Estimates from a network trained on simulations for real and hypothetical materials (not first-principles results)

ML-DFT-r2SCAN run on PoCu5V2O12 [C2], neutral O vacancy, oxygen-rich environment finished: formation energy = 1.95 eV
ML-DFT-r2SCAN run on Ti3Cr6FeCu2S16 [R-3m], neutral Ti vacancy, Ti-rich finished: formation energy = 4.58 eV
ML-DFT-r2SCAN run on Ti3MoN5 [Cmcm], neutral Ti vacancy, titanium-rich environment finished: formation energy = 4.31 eV
ML-r2SCAN+rVV10 run on Pr7Hf3Mg7N14 [Fm-3m], neutral N vacancy, nitrogen-rich environment finished: formation energy = 3.80 eV
ML-DFT-r2SCAN run on CuNbTe2 [P6_3mc], neutral Cu vacancy, copper-rich environment finished: formation energy = -0.21 eV
ML-DFT-r2SCAN run on Mg2Rh4AlGe [P4/mmm], neutral Ge vacancy, germanium-rich environment finished: formation energy = 3.43 eV
ML-DFT-r2SCAN run on Ba2Nb3O9 [I23], neutral Ba vacancy, barium-rich environment finished: formation energy = 3.58 eV
ML-DFT-r2SCAN run on BaSrTiGeO6 [C2], neutral Ba vacancy, Ba-rich finished: formation energy = 9.37 eV
ML-DFT-r2SCAN run on NiAl6Si2 [P-62m], neutral Ni vacancy, nickel-rich environment finished: formation energy = 2.26 eV
ML-DFT-r2SCAN run on PrTiGe [P4/nmm], neutral Ti vacancy, titanium-rich environment finished: formation energy = 2.05 eV
ML-DFT-r2SCAN run on HfCa6Al5 [Cmmm], neutral Hf vacancy, hafnium-rich environment finished: formation energy = 0.74 eV
ML-DFT-r2SCAN run on Nb7Ru6B8 [P6/m], neutral Nb vacancy, Nb-rich finished: formation energy = 3.45 eV